β-Ga2O3/β-AlGaO3 on β-Al0.75In0.5Ga0.75O3(010) | an ML model of a dielectric-dependent hybrid+SOC (remark: this method failed a lab check) | ΔE_c (β-AlGaO3 relative to β-Ga2O3) 1.02 eV
β-Al0.25In0.25Ga1.5O3/β-Al0.75Ga1.25O3 on β-Al0.25Ga1.75O3(−201) | an ML model of a dielectric-dependent hybrid+SOC (remark: this method failed a lab check) | ΔE_c (β-Al0.75Ga1.25O3 relative to β-Al0.25In0.25Ga1.5O3) 0.50 eV
β-Ga2O3/β-Al1.25Ga0.75O3 on β-Ga2O3(001) | an ML model of a dielectric-dependent hybrid+SOC (remark: this method failed a lab check) | ΔE_c (β-Al1.25Ga0.75O3 relative to β-Ga2O3) 1.09 eV
SrTiO3/AgNbO3 on SrHf0.5Ge0.5O3(001) | an ML model of a dielectric-dependent hybrid+SOC (remark: this method failed a lab check) | ΔE_c (AgNbO3 relative to SrTiO3) -0.63 eV